Machine-learning estimates, not calculations

Q: What does estimated HSE06 give for the N_O-N_i complex in m-HfO2?
A: The binding energy (positive if they attract) (Fermi level at the conduction band's bottom) is -0.56 eV.

Task: estimate the ML-HSE06 result for a vacancy of N next to interstitial Cl in wurtzite GaN in P63mc.
Answer: binding energy for v_N(+1) + Cl_i(0) → v_N–Cl_i(+1) 1.77 eV